Approximate values from a learned model for real and hypothetical materials (not first-principles results):

We ran ML-r2SCAN on Pb5SnSr2 (I4mm) and found that its G is 11.4 GPa. We ran ML-r2SCAN on Ga4MoO3PtSc9 (P21/m) and found that its G is 60 GPa. We ran ML-r2SCAN on Ti12Zn3AsC6Se3S2 (P21/m) and found that its G is 84 GPa. When Th3MnSi5 (P-62c) is calculated with ML-r2SCAN, the G is 59 GPa. When Ni6ZrO12 (R-3) is calculated with ML-r2SCAN, the G is 78 GPa. We ran ML-r2SCAN+rVV10 on InLaO6Sc2 (P21/c) and found that its G is 68 GPa. When ClMnO6Se2Sm (P-1) is calculated with ML-r2SCAN+U, the G is 25.0 GPa. We ran ML-r2SCAN on AcAg35 (P-6m2) and found that its G is 26.1 GPa. When AlCo2Cu2NZn2 (P4/mmm) is calculated with ML-r2SCAN, the G is 71 GPa. We ran ML-r2SCAN on Sc2Te3 (Imm2) and found that its G is 22.9 GPa. We ran ML-r2SCAN on Hf5Mg6 (Cmmm) and found that its G is 32.9 GPa. We ran ML-r2SCAN on BiGaO6ScY (P21) and found that its G is 79 GPa.